* ordered ZnSe0.75S0.25 in R3m, Co substituting for Zn, in the growth regime where the defect forms most readily: ML-r2SCAN with HSE06 band edges (remark: further charges may be stable) defect formation enthalpy with the Fermi energy at midgap 0.09 eV
* film of tetragonal FePt(100) on monoclinic GdTaO4(010): ML-r2SCAN+rVV10 (remark: this method failed a lab check) interface separation energy 1.21 J/m^2
* Fm-3m ZrB12(111) on P63mc GaN(11-20): ML-r2SCAN+rVV10 with HSE06 band edges (remark: this method failed a lab check) Ec − EF at the interface 0.72 eV
* junction between BiYO3 and SrxPb1−xHfO3 (x = 0.5), (001) orientation, at the in-plane lattice constant of BiAl0.25Sc0.75O3: an ML model of a dielectric-dependent hybrid + SOC (remark: this method failed a lab check) electron barrier from BiYO3 into Sr0.5Pb0.5HfO3 0.09 eV
* NaRhS2 in R-3m, (01-12) facet, from the bulk band edges: ML-HSE06 IP 5.48 eV
* potassium bifluoride in I4/mcm, Sr substituting for K: ML-r2SCAN with HSE06 band edges (remark: further charges may be stable) charge-state transition level (+/0) referenced to the VBM 8.39 eV
* antiperovskite Sr3BiN, O substituting for Bi: ML-r2SCAN+rVV10 with HSE06 band edges (remark: further charges may be stable) charge-state transition level (+/0) referenced to the VBM 0.50 eV
* Ba9TiGa14Ni21 in R3m: ML-r2SCAN predicted band gap 0.00 eV
* C3H8NNaO6S in P21/c: ML-r2SCAN+rVV10 electron effective mass 7.5 m0
* amorphous Mo94Ni6 oxynitride with 5% N: ML-r2SCAN+rVV10 (remark: a learned potential made the glass) mass density 4.73 g/cm3
* a-Se0.77As0.12Ge0.11: ML-HSE06 (remark: a learned potential made the glass) predicted bandgap energy with band tails omitted 2.29 eV
* GeAs(BO3)2 in R-3: ML-r2SCAN+U elastic shear modulus 60 GPa